Co3Tl (Pnma, orthorhombic), (100)-oriented surface
functional: ML-DFT (r2SCAN)
surface energy per unit area: 0.79 J m-2

I6Cl6 (P2_1/c, monoclinic), (100)-oriented surface
functional: ML-r2SCAN+rVV10
surface energy per unit area: 0.15 J m-2

NbN2H2 (R3m, rhombohedral), (01-18)-oriented surface
functional: ML-r2SCAN+rVV10
surface energy per unit area: 1.44 J m-2

Sc8GaS4 (R-3, rhombohedral), (14-50)-oriented surface
functional: ML-DFT-PBEsol
surface energy per unit area: 1.10 J m-2

Mg7ZrW4N16 (Pm), (100) surface
functional: ML-DFT (r2SCAN)
surface energy per unit area: 1.07 J m-2

ZrFe4Ga (F-43m, cubic), (331)-oriented surface
functional: ML-DFT (r2SCAN)
surface energy per unit area: 2.09 J m-2

Sr2TeSe (R3m, rhombohedral), (10-14)-oriented surface
functional: ML-DFT (r2SCAN)
surface energy per unit area: 0.38 J m-2

MoBe2 (I4/mmm, tetragonal), (103)-oriented surface
functional: ML-DFT (r2SCAN)
surface energy per unit area: 2.37 J m-2

IrFe4Hf3 (I4/mcm, tetragonal), (102)-oriented surface
functional: ML-DFT (r2SCAN)
surface energy per unit area: 2.34 J m-2

YV31C31H (C2/m, monoclinic), (110)-oriented surface
functional: ML-DFT (r2SCAN)
surface energy per unit area: 1.84 J m-2

NaY2Mg2OB12 (Pnma, orthorhombic), (101)-oriented surface
functional: ML-DFT (r2SCAN)
surface energy per unit area: 1.88 J m-2

Sc2HfVO6 (R3, rhombohedral), (10-11)-oriented surface
functional: ML-DFT (r2SCAN)
surface energy per unit area: 1.60 J m-2

HgAs2 (P2_1/c, monoclinic), (010)-oriented surface
functional: ML-r2SCAN+rVV10
surface energy per unit area: 0.41 J m-2

Mg4CoNiRu2Pt2 (Cm, monoclinic), (001)-oriented surface
functional: ML-DFT (r2SCAN)
surface energy per unit area: 1.44 J m-2

MgPdAg (F-43m, cubic), (210)-oriented surface
functional: ML-r2SCAN+rVV10
surface energy per unit area: 1.34 J m-2

La2ZnWO6 (P2_1/c, monoclinic), (010)-oriented surface
functional: ML-DFT (r2SCAN)
surface energy per unit area: 1.06 J m-2